Estimates, from a fitted model

In the case of Cu₀.₉₂Co₀.₀₈HgAs (copper cobalt mercury arsenide), the room-temperature ML-estimated Young modulus is 50.1 gigapascals.
OK so Ti₀.₆V₀.₄C (titanium vanadium carbide) has an ML-estimated elastic modulus of 490 GPa.